Values estimated by a neural network for materials that may not exist.

compound & space group & method & formation energy [eV/atom] \\
\hline
monoclinic SnInSi2H4 & Pm, no. 6 & ML-r2SCAN meta-GGA & 0.09 \\
rhombohedral Li3Sn2B2C7 & R3m, no. 160 & ML-r2SCAN meta-GGA & -0.11 \\
tetragonal SrIrPdGa2 & P4/nmm, no. 129 & ML-r2SCAN meta-GGA & -0.70 \\
triclinic Co3Bi3Se4S2Cl3 & P-1, no. 2 & ML-r2SCAN+rVV10 & -0.60 \\
monoclinic Au3SrSb & P2_1/m, no. 11 & ML-r2SCAN meta-GGA & -0.53 \\
SrNiPtGe2 & I-4m2 & ML-r2SCAN meta-GGA & -0.65 \\
monoclinic MgZrO3 & Cc, no. 9 & ML-r2SCAN meta-GGA & -3.36 \\
monoclinic BaSr2As2S6 & Cc, no. 9 & ML-HSE06 hybrid DFT & -1.37 \\